These calculated values have been blurred a little, so none is exact

crystal & space group & system & theory & remark & result \\
\hline
monoclinic HfO2 & P21/c & Ti_Hf substitutional defect immediately neighbouring an interstitial N atom & approximate HSE06 & Ti_Hf–N_i can rearrange into a lower defect & transition level above valence band (+1/-1) 2.87 eV \\
α-Al2O3 & R-3c & Zr on the Al site beside a Ti atom occupying an Al site & approximate HSE06 & - & location of ε(+1/0) above the valence band edge 5.09 eV \\